Machine-learning estimates, not calculations

tetragonal titanium dioxide (TiO$_{2}$) (P4$_{2}$/mnm), V$_{\mathrm{Ti}}$-mediated Mo$_{\mathrm{Ti}}$ diffusion, rutile, doubly negative by ML-DFT-HSE06 → migration barrier 2.31 eV
α-alumina, nearest-neighbor Ni$_{\mathrm{Al}}$–Fe$_{\mathrm{Al}}$ pair by surrogate DFT-HSE06 (remark: shallow levels aren't counted) → (0/1−) acceptor level above the valence band 2.18 eV
monoclinic HZO (HfZrO$_{4}$) (Pc), nearest-neighbor Na$_{\mathrm{Zr}}$–Mg$_{\mathrm{Hf}}$ pair, ordered alloy structure by estimated DFT-HSE06 → E$_{bind}$ (energy cost of separating the pair) for (Mg$_{\mathrm{Hf}}$-Na$_{\mathrm{Zr}}$)[3−] formed from Mg$_{\mathrm{Hf}}$[2−] + Na$_{\mathrm{Zr}}$[1−] 0.33 eV
hexagonal silicon carbide (SiC) (P6$_{3}$mc), P$_{\mathrm{i}}$ diffusion, 4H, doubly positive by ML-DFT-HSE06 → migration barrier 1.76 eV
monoclinic IGZO (InGaZnO$_{4}$) (P2/m), nearest-neighbor V$_{\mathrm{In}}$–V$_{\mathrm{In}}$ pair, ordered alloy structure by ML-DFT-HSE06 → E$_{bind}$ (energy cost of separating the pair) for (V$_{\mathrm{In}}$-V$_{\mathrm{In}}$)[5−] formed from V$_{\mathrm{In}}$[3−] + V$_{\mathrm{In}}$[2−] -1.22 eV
gallium nitride (GaN), Ni$_{\mathrm{i}}$ diffusion, singly positive by surrogate DFT-r2SCAN → migration barrier 0.82 eV
zinc telluride (ZnTe), nearest-neighbor Be$_{\mathrm{Zn}}$–As$_{\mathrm{Te}}$ pair by ML-DFT-HSE06 → E$_{bind}$ (energy cost of separating the pair) for Fermi level at the valence band maximum 0.2 eV
monoclinic hafnium oxide, nearest-neighbor Li$_{\mathrm{Hf}}$–Ba$_{\mathrm{Hf}}$ pair by surrogate DFT-HSE06 → E$_{bind}$ (energy cost of separating the pair) for (Ba$_{\mathrm{Hf}}$-Li$_{\mathrm{Hf}}$)[5−] formed from Ba$_{\mathrm{Hf}}$[2−] + Li$_{\mathrm{Hf}}$[3−] -0.52 eV
silicon (Si), nearest-neighbor Mn$_{\mathrm{i}}$–Zr$_{\mathrm{Si}}$ pair by ML-DFT-HSE06 → E$_{bind}$ (energy cost of separating the pair) for Fermi level at the conduction band minimum 0.39 eV
monoclinic gallium oxide, nearest-neighbor W$_{\mathrm{Ga}}$–Li$_{\mathrm{Ga}}$ pair by ML-predicted DFT-HSE06 → E$_{bind}$ (energy cost of separating the pair) for (Li$_{\mathrm{Ga}}$-W$_{\mathrm{Ga}}$)[0] formed from Li$_{\mathrm{Ga}}$[2−] + W$_{\mathrm{Ga}}$[2+] 1.89 eV
gallium arsenide (GaAs), nearest-neighbor Li$_{\mathrm{i}}$–Si$_{\mathrm{Ga}}$ pair by surrogate DFT-HSE06 → E$_{bind}$ (energy cost of separating the pair) for (Si$_{\mathrm{Ga}}$-Li$_{\mathrm{i}}$)[0] formed from Si$_{\mathrm{Ga}}$[1+] + Li$_{\mathrm{i}}$[1+] + 2 e⁻ -0.13 eV
h-boron nitride, nearest-neighbor Ti$_{\mathrm{B}}$–Sr$_{\mathrm{B}}$ pair by surrogate DFT-HSE06 → E$_{bind}$ (energy cost of separating the pair) for (Sr$_{\mathrm{B}}$-Ti$_{\mathrm{B}}$)[1−] formed from Sr$_{\mathrm{B}}$[1−] + Ti$_{\mathrm{B}}$[0] 0.95 eV
alpha-quartz silica, nearest-neighbor Zn$_{\mathrm{Si}}$–Re$_{\mathrm{Si}}$ pair by estimated DFT-HSE06 (remark: shallow levels aren't counted) → (1+/0) donor level above the valence band 1.84 eV
zircon (ZrSiO$_{4}$), nearest-neighbor Br$_{\mathrm{O}}$–Ba$_{\mathrm{Zr}}$ pair by ML-estimated DFT-HSE06 → E$_{bind}$ (energy cost of separating the pair) for neutral defects 5.34 eV
monoclinic zirconia (ZrO$_{2}$) (P2$_{1}$/c), Sn$_{\mathrm{i}}$ diffusion, monoclinic, doubly positive by estimated DFT-HSE06 → migration barrier 2.42 eV
germanium (Ge), nearest-neighbor Na$_{\mathrm{i}}$–S$_{\mathrm{Ge}}$ pair by ML-DFT-HSE06 → E$_{bind}$ (energy cost of separating the pair) for neutral defects 0.65 eV
rhombohedral lanthanum aluminate (LaAlO$_{3}$) (R-3c), Hf$_{\mathrm{i}}$ diffusion, rhombohedral, net charge +4 by ML-DFT-r2SCAN → migration barrier 2.33 eV
zinc oxide (ZnO), nearest-neighbor Sb$_{\mathrm{Zn}}$–Li$_{\mathrm{Zn}}$ pair by ML-predicted DFT-HSE06 (remark: shallow levels aren't counted) → (2+/1+) double donor level above the valence band 1.98 eV
2H-tungsten disulfide, nearest-neighbor Ge$_{\mathrm{W}}$–B$_{\mathrm{W}}$ pair by ML-estimated DFT-HSE06 → E$_{bind}$ (energy cost of separating the pair) for (B$_{\mathrm{W}}$-Ge$_{\mathrm{W}}$)[3−] formed from B$_{\mathrm{W}}$[2−] + Ge$_{\mathrm{W}}$[1−] -0.44 eV
tetragonal hafnium silicate (HfSiO$_{4}$) (I4$_{1}$/amd), nearest-neighbor N$_{\mathrm{O}}$–Mg$_{\mathrm{Hf}}$ pair by ML-DFT-HSE06 → E$_{bind}$ (energy cost of separating the pair) for (Mg$_{\mathrm{Hf}}$-N$_{\mathrm{O}}$)[3+] formed from Mg$_{\mathrm{Hf}}$[1−] + N$_{\mathrm{O}}$[4+] 4.11 eV
cubic carbon (C) (Fd-3m), nearest-neighbor Ti$_{\mathrm{C}}$–Sb$_{\mathrm{C}}$ pair by ML-estimated DFT-HSE06 → E$_{bind}$ (energy cost of separating the pair) for (Sb$_{\mathrm{C}}$-Ti$_{\mathrm{C}}$)[0] formed from Sb$_{\mathrm{C}}$[1+] + Ti$_{\mathrm{C}}$[1−] 1.41 eV
cubic yttrium oxide (Y$_{2}$O$_{3}$) (Ia-3), V$_{\mathrm{Y}}$-mediated Na$_{\mathrm{Y}}$ diffusion, bixbyite, net charge -5 by ML-predicted DFT-r2SCAN → migration barrier 2.31 eV
c-boron arsenide, nearest-neighbor F$_{\mathrm{i}}$–Be$_{\mathrm{B}}$ pair by ML-DFT-HSE06 → E$_{bind}$ (energy cost of separating the pair) for (Be$_{\mathrm{B}}$-F$_{\mathrm{i}}$)[0] formed from Be$_{\mathrm{B}}$[1−] + F$_{\mathrm{i}}$[1+] 1.06 eV